Estimates for ideal, clean interfaces

* dinickel germanide (001) [Pnma]/niobium phosphide (101) [I4₁md] interface: ML-r²SCAN+rVV10 work of separation 3.65 J/m²
* P63/mmc V2AlC(0001) on Fm-3m Al(100): ML-r²SCAN+rVV10 work of separation 4.29 J/m²
* P4/mmm TiAlN2(110) [rock salt (100)] on Fd-3m LaMg2(110): ML-r²SCAN+rVV10 work of separation 1.37 J/m²
* Nb₃B₂ (111) [P4/mbm]/palladium monogermanide (111) [Pnma] interface: ML-r²SCAN+rVV10 work of separation 3.75 J/m²